Estimates, from a fitted model

# ML-estimated highest phonon frequency [cm⁻¹]; ML-estimated formation enthalpy [eV atom⁻¹]; ML-estimated bulk modulus K [GPa]; ML-estimated Debye temperature θ_D [K]
K0.95Na0.05TaGe3O9: 990 -2.26 65 372
Sr2Co0.47Ni0.45Cu0.05Te0.94O6: 750 -2.26 133 396
InOI: 570 -1.29 32.6 177
In2Cl4O13: 1100 -0.42 20.0 235
Cu3Te2Cl2O6 (C2/m): 720 -0.94 36.0 247
PrAsSe: 220 -1.64 79 278
CaMnV2CoO8: 890 -2.43 90 425
Rb2Li6MgCdBr12: 340 -1.75 16.5 168
Er3Mg2Na3Se14Zn6: 280 -1.35 48.3 232
Cr1.26Al0.74O3: 760 -2.78 217 732
Y0.1La1.9WO6: 880 -3.21 123 358
Mg0.6Zn0.4F2: 550 -3.39 98 510
Ba3.72Tm0.28Bi3: 130 -1.07 30.6 137
MnPS2.02Se0.98: 570 -0.64 33.3 226
CaC4.8Ge1.2: 1400 0.01 94 432
BiGaTe: 220 -0.32 29.8 155
Sr2DySbO6: 740 -3.03 145 456
BaIrS3: 380 -1.20 64 235
Li2Nb2O10PtS: 1100 -2.17 70 383
BaGd4Si5O17: 1000 -3.53 117 431
P0.78Sb1.22: 290 -0.03 42.0 237
Y2NiS4: 380 -1.80 73 314
Ba2Si3Pd: 450 -0.66 52 264
Cs8Eu2MnFe3O12: 690 -2.06 45.6 217
K2MnH9: 2000 -0.12 18.2 347
TbSBr: 300 -2.30 29.9 195
Ni(PO3)2: 1300 -2.20 81 557
Sb4SiCl6: 440 -0.77 18.0 159
S7Sn2SrZr: 380 -1.22 40.0 254
RbAlCuAs2O8: 1000 -1.89 42.3 351
Y2ZnS4: 360 -1.99 72 312
MgSiAsP: 470 -0.48 75 365